Machine-learning estimates for known or invented materials (not calculations):

| formula | symmetry | method | resistivity at 300 K [μΩ cm] |
|---|---|---|---|
| Sr5In6 | P-3 | ML-r²SCAN | 108 |